Task: estimate the ML-HSE06 + SOC result for In0.125Ga0.875As0.6875P0.3125/AlAs on GaAs(110).
Answer: estimated first layer's gap 1.43 eV

Task: estimate the ML-HSE06 + SOC result for the Si1−xGex (x = 0.875)–Ge heterointerface, (001) orientation, at the in-plane lattice constant of Si0.75Ge0.25.
Answer: estimated first layer's gap 0.65 eV

Task: estimate the ML-HSE06 + SOC result for the InxGa1−xP (x = 0.9375)–In0.875Al0.125As0.6875P0.3125 heterointerface, (001) orientation, at the in-plane lattice constant of GaAs.
Answer: estimated first layer's gap 1.44 eV

Q: What does ML-HSE06 + SOC give for In0.0625Al0.8125Ga0.125As0.3125Sb0.6875/Si0.4375Ge0.5625 on GaAs(110)?
A: The estimated first layer's gap is 0.63 eV.